Within ML-r2SCAN, U and Cr on each other's sites in cubic Al20Cr2U in Fd-3m (charge: 0) is found to have a formation energy of a pair of neighbouring anti-site defects of 2.0 eV.
Within ML-r2SCAN, Se and V on each other's sites in hexagonal vanadium diselenide in P6222 (charge: 0) is found to have a formation energy of a pair of neighbouring anti-site defects of 4.4 eV.